Estimates from a network trained on simulations.

We ran ML-r2SCAN, quasi-harmonic to first order on CeCuRe6Rh3 [P2_1/c] and found that its mean linear thermal expansion coefficient at room temperature from r2SCAN is 7 ×10⁻⁶ K⁻¹.
We ran ML-r2SCAN, quasi-harmonic to first order on Fe6Sn2N [Fm-3m] and found that its mean linear thermal expansion coefficient at room temperature from r2SCAN is 15 ×10⁻⁶ K⁻¹.
We ran ML-r2SCAN, quasi-harmonic to first order on Hf3Pd3Bi4 [I-43d] and found that its mean linear thermal expansion coefficient at room temperature from r2SCAN is 13 ×10⁻⁶ K⁻¹.
When TeAs2Se2 [P1] is calculated with ML-r2SCAN+rVV10, the orientation-averaged linear expansion coefficient α(300 K) is 15 ×10⁻⁶ K⁻¹.
We ran ML-r2SCAN+rVV10 on SiMo3Se8 [P-6m2] and found that its orientation-averaged linear expansion coefficient α(300 K) is 8 ×10⁻⁶ K⁻¹.
We ran ML-r2SCAN, quasi-harmonic to first order on ZnLu2O4 [Fd-3m] and found that its mean linear thermal expansion coefficient at room temperature from r2SCAN is 7 ×10⁻⁶ K⁻¹.
When YPt2B2C [I4/mmm] is calculated with ML-r2SCAN, quasi-harmonic to first order, the mean linear thermal expansion coefficient at room temperature from r2SCAN is 9 ×10⁻⁶ K⁻¹.
When La3Cu3Bi4 [I-43d] is calculated with ML-r2SCAN+rVV10, the orientation-averaged linear expansion coefficient α(300 K) is 13 ×10⁻⁶ K⁻¹.
When LaGa2Tl [Pc] is calculated with ML-r2SCAN, quasi-harmonic to first order, the mean linear thermal expansion coefficient at room temperature from r2SCAN is 17 ×10⁻⁶ K⁻¹.
When Zr5MnAl9Ru3 [P4/mmm] is calculated with ML-r2SCAN meta-GGA, the orientation-averaged linear expansion coefficient α(300 K) is 9 ×10⁻⁶ K⁻¹.
When Ti15WO9N16 [R3] is calculated with ML-r2SCAN, quasi-harmonic to first order, the mean linear thermal expansion coefficient at room temperature from r2SCAN is 7 ×10⁻⁶ K⁻¹.
When Mg3Ti3Bi6As2O22 [Pc] is calculated with ML-r2SCAN meta-GGA, the orientation-averaged linear expansion coefficient α(300 K) is 7 ×10⁻⁶ K⁻¹.
When K2HgPbS4 [P2_1/c] is calculated with ML-r2SCAN+rVV10, quasi-harmonic to first order, the mean linear thermal expansion coefficient at room temperature from r2SCAN is 26 ×10⁻⁶ K⁻¹.
We ran ML-r2SCAN, quasi-harmonic to first order on BaPbO2 [R-3m] and found that its mean linear thermal expansion coefficient at room temperature from r2SCAN is 15 ×10⁻⁶ K⁻¹.
We ran ML-r2SCAN meta-GGA on LiMnP [Pnma] and found that its orientation-averaged linear expansion coefficient α(300 K) is 18 ×10⁻⁶ K⁻¹.
We ran ML-r2SCAN meta-GGA on Tl4PbU3O12 [Im-3m] and found that its orientation-averaged linear expansion coefficient α(300 K) is 10 ×10⁻⁶ K⁻¹.